Estimated by a model fitted to DFT

formula	functional	remark	ideal work of separation [J/m2]
film of hexagonal Ho(0001) on trigonal HfTe2(0001)	ML-estimated r2SCAN+rVV10	-	1.58
P6/mmm TaB2(10-11) on P-3m1 MgCl2(0001)	ML-estimated r2SCAN+rVV10	this method failed a lab check: work of separation	0.28
film of cubic TiC(100) on cubic BaNbO3(100)	ML-estimated r2SCAN+rVV10	-	1.76
film of rhombohedral Pd20Te7(01-12) on α-Pt2Si(100)	ML-estimated r2SCAN+rVV10	-	2.58
Fm-3m ThSe(100) on I-4 Cu2ZnSnSe4(100)	ML-estimated r2SCAN+rVV10	this method failed a lab check: work of separation	1.29
film of orthorhombic NiGe(001) on cubic BaO(100)	ML-estimated r2SCAN+rVV10	this method failed a lab check: work of separation	0.99
film of TaN(10-10) [P-6m2] on NiAs-type RhTe(10-10)	ML-estimated r2SCAN+rVV10	-	0.51
film of fluorite-type NiSi2(111) on cubic DyH2(111)	ML-estimated r2SCAN+rVV10	-	2.56
Imma SiB3(110) on I4/mmm Cs2HgO2(110)	ML-estimated r2SCAN+rVV10	-	1.72
film of cubic SrMg(100) on tetragonal ZnGa2Te4(100)	ML-estimated r2SCAN+rVV10	this method failed a lab check: work of separation	1.75
I4/mmm Pt2Si(100) on Pm-3m ZrRh3(100)	ML-estimated r2SCAN+rVV10	-	3.98
film of bcc Cr(110) on tetragonal HgCdTe2(100) [zincblende (110)]	ML-estimated r2SCAN+rVV10	this method failed a lab check: work of separation	1.95
film of orthorhombic Y3TaO7(010) on orthorhombic AlGaN2(100) [wurtzite (11-20)]	ML-estimated r2SCAN+rVV10	-	1.6
P4/mmm CuAu(001) on P21212 Pd7Se4(010)	ML-estimated r2SCAN+rVV10	-	3.01
film of cubic Co2MnSi(110) on rhombohedral CaPtF6(01-12)	ML-estimated r2SCAN+rVV10	this method failed a lab check: work of separation	1.57
Pnma SrRuO3(100) on Fm-3m Ca(110)	ML-estimated r2SCAN+rVV10	-	3.64